Calculated results with some random noise added

Compound, Symmetry, Case, Theory, Remark, Result
InGaZnO4, P2/m, "N_O-N_O complex, an ordered alloy", approximate HSE06, -, energy released by the reaction N_O(-1) + N_O(0) → N_O–N_O(-1) -0.4 eV
wurtzite GaN, -, As at a N site next to a Li_Ga substitution, approximate HSE06, As_N–Li_Ga(+2) can rearrange into a lower defect; As_N–Li_Ga(+2) has rearranged away from the named sites; As_N–Li_Ga can rearrange into a lower defect, charge-conserving binding energy for As_N(+1) + Li_Ga(+1) → As_N–Li_Ga(+2) 3.8 eV
c-BN, -, Be_B-C_N complex, approximate HSE06, -, association energy for Be_B(-1) + C_N(+1) → Be_B–C_N(0) 1.59 eV
A-La2O3, -, F_O-V_O complex, approximate HSE06, -, binding energy (positive if they attract) (F_O(+1) + v_O(+1) → F_O–v_O(+2)) -0.25 eV
monoclinic HfO2, -, nearest-neighbor pair of N replacing an O atom and Ca in place of one Hf atom, approximate HSE06, -, binding energy for E_F pinned at the conduction band's bottom -0.7 eV
"Hf0.5Zr0.5O2 in hafnia's polar orthorhombic form, with Hf and Zr in alternate (001) planes", -, La on Hf's site next to Ti on Hf's site, approximate HSE06, -, complex binding energy for total charge -1 0.6 eV
"In0.5Ga0.5As, with In and Ga in alternate (001) planes (the real alloy is mostly random)", -, vacancy left by a missing Ga atom adjacent to the Te-on-As substitution, approximate HSE06, v_Ga can rearrange into a lower defect, binding energy evaluated at the conduction band's bottom 1.42 eV
β-Ga2O3, -, Cl on O's site next to Li on Ga's site, approximate HSE06, -, binding energy for E_F pinned at mid-gap 1.56 eV
diamond, -, Be on C's site next to N on C's site, approximate HSE06, -, stabilization energy of the pair in Be_C(-1) + N_C(+1) → Be_C–N_C(0) 3.1 eV
"SiGe, ordered as zinc blende (the real alloy is random)", -, complex of substitutional antimony on the silicon sublattice and the silicon vacancy, approximate HSE06, Sb_Si–v_Si(-1) can rearrange into a lower defect; Sb_Si–v_Si can rearrange into a lower defect, stabilization energy of the pair in Sb_Si(+1) + v_Si(-2) → Sb_Si–v_Si(-1) 0.37 eV
zinc-blende GaAs, F-43m, Ga_As-Li_i complex, approximate HSE06, -, "energy lowering upon pairing, Ga_As(-2) + Li_i(+1) → Ga_As–Li_i(-1) 1.24 eV"
monoclinic ZrO2, P21/c, nearest-neighbour configuration of one N atom in place of a host O atom and N on the O sublattice, approximate HSE06, -, binding energy evaluated at the conduction band's bottom -0.15 eV
rhombohedral perovskite LaAlO3, -, complex of Sr substituting for La and a missing La atom, approximate HSE06, Sr_La–v_La(+1) has rearranged away from the named sites; the host may rearrange around Sr_La–v_La(+1); a lower state of Sr_La–v_La(+1) may be missing, binding energy of the +1 complex 1.16 eV
4H-SiC, P63mc, nearest-neighbor pair of F substituting for C and B in place of one Si atom, approximate HSE06, -, charge-conserving binding energy for B_Si(-1) + F_C(+1) → B_Si–F_C(0) 2.11 eV
rock-salt MgO, -, Ga on Mg's site next to interstitial H, approximate HSE06, -, pair binding energy for a Fermi level at the conduction band's bottom 0.15 eV
C-type Y2O3, -, N-on-O substitution and a single Al atom replacing Y side by side, approximate HSE06, -, stabilization energy of the pair in Al_Y(0) + N_O(+4) → Al_Y–N_O(+4) 2.56 eV
rutile SnO2, P42/mnm, complex of F replacing an O atom and a missing Sn atom, approximate HSE06, F_O–v_Sn(+2) can rearrange into a lower defect; the host may rearrange around F_O–v_Sn(+2); a lower state of F_O–v_Sn(+2) may be missing; F_O–v_Sn can rearrange into a lower defect; v_Sn(0) can rearrange into a lower defect; the host may rearrange around v_Sn(0); v_Sn can rearrange into a lower defect, binding energy (positive if they attract) (F_O(+1) + v_Sn(0) + h⁺ → F_O–v_Sn(+2)) 2.59 eV
theta-Al2O3, -, single Al vacancy immediately neighbouring Mg on the Al sublattice, approximate HSE06, Mg_Al–v_Al can rearrange into a lower defect, neutral-state association energy 0.02 eV
silicon, -, iron atom at an interstitial site beside carbon replacing a silicon atom, approximate HSE06, -, binding energy (positive if they attract) (between neutral defects) -0.04 eV
germanium, -, Bi_Ge substitutional defect with a single Ge vacancy as its nearest neighbour, approximate HSE06, -, binding energy (Fermi level at mid-gap) 1.76 eV
zinc-blende BAs, -, 1NN complex of a single B vacancy with the C_As substitutional defect, approximate HSE06, -, charge-neutral pair binding energy 1.16 eV
Si2N2O, Cmc21, C_N-P_Si complex, approximate HSE06, -, charge-neutral pair binding energy 4.33 eV
2H-MoS2, P63/mmc, W_Mo-V_Mo complex, approximate HSE06, W_Mo–v_Mo(-3) may not be converged; v_Mo(-3) may not be converged, energy released by the reaction W_Mo(0) + v_Mo(-3) → W_Mo–v_Mo(-3) 0.21 eV
zinc-blende GaP, -, Zn at a site normally held by Ga in the first coordination shell of a vacancy on the P sublattice, approximate HSE06, v_P can rearrange into a lower defect, binding energy of the pair in charge state 0 1.15 eV
wurtzite AlN, -, Si occupying one Al site adjacent to the Hf_Al substitutional defect, approximate HSE06, -, binding energy of the complex formed via Hf_Al(-1) + Si_Al(+1) + e⁻ → Hf_Al–Si_Al(-1) 1.45 eV
wurtzite ZnO, -, Li_Zn substitutional defect and Mg at a site normally held by Zn side by side, approximate HSE06, Li_Zn probably holds its hole too weakly here, binding energy evaluated at the conduction band's bottom -0.22 eV
bixbyite In2O3, Ia-3, C on O's site next to Zn on In's site, approximate HSE06, the host may rearrange around C_O(+4), energy gain upon C_O(+4) + Zn_In(-1) → C_O–Zn_In(+3) 2.88 eV
α-quartz SiO2, P3221, first-neighbour pair formed by interstitial F and interstitial F, approximate HSE06, the host may rearrange around F_i–F_i(0); F_i can rearrange into a lower defect, binding energy in the neutral charge state 2.31 eV
β-Si3N4, -, "complex of substitutional oxygen on the nitrogen sublattice and an extra, interstitial oxygen atom", approximate HSE06, the host may rearrange around O_N(-1); the host may rearrange around O_i(-2), defect-pair binding energy for O_N(-1) + O_i(-2) → O_N–O_i(-3) 0.15 eV